Estimates, from a fitted model

# ML-estimated characteristic Debye temperature [K]; ML-estimated atomic volume [Å³ per atom]; ML-estimated hardness [GPa]
SrMn3O: 333, 16.10, 5.6
SrFe2S3: 269, 20.5, 2.11
YbY3In14Pd3: 221, 22.8, 2.50
TiGe2Mo: 427, 15.49, 6.5
SrPd2Sn2: 198, 22.9, 3.10
TbFe2Si2: 425, 15.35, 6.8
NaGe3: 267, 22.8, 2.40
Ba0.801Na0.089Ir4P12: 392, 16.36, 11.8
GdTi2: 260, 21.9, 2.06
Nb1.4Ru0.6: 399, 16.45, 5.2
GeBi: 165, 26.9, 1.16
AgSe2Rh: 185, 19.78, 1.38
Ca2HoSbO6: 507, 13.03, 7.7
Mg2.99Y0.01Sb1.82Bi0.18: 217, 26.4, 0.62
Mn13Tb: 413, 13.59, 6.7
Li3Al0.41Ga0.59: 372, 16.82, 1.64
CaMgCo: 295, 22.8, 2.39
CeNi2Pt: 242, 16.05, 4.87
NdHg3: 139, 23.8, 1.48
Zr2Pt (Fm-3m): 203, 20.0, 5.8
TmAu1.94Li0.06: 205, 19.72, 2.51
Lu0.9Al2.1: 388, 19.21, 4.79
YSi2Ru (P21/m): 405, 17.12, 7.5
KLi3Si6: 455, 19.08, 4.40